Estimates, from a fitted model

# ML-estimated θ_D [K]; ML-estimated coefficient of thermal conductivity [W/(m K)]
VGeRu [No. 46] is 371 4.64
Ba2YMoO6 is 446 3.00
Ir7B3 is 295 14.3
BaFe4Ge12 [No. 204] is 356 2.62
GeTi0.01Te0.98Se0.02 is 215 1.56
Ta5Sn2Ga is 281 9.5
ZrP1.11S0.89 is 442 7.8
MgPd2Si is 295 43.5
CrB2Ir5 is 331 11.9
Bi3Ca1.3Er2.7 is 186 1.55
Mo3Pd2C is 395 17.9
Co9.63Mo3.37 [No. 166] is 507 11.9
BaZn2Pt2 is 198 29.6
Rb2Sc3Cu6Ge6C20 is 303 4.85
Ba5Ag2S8 is 217 0.89
Cs0.8K0.2Tl0.84Br3 is 106 0.307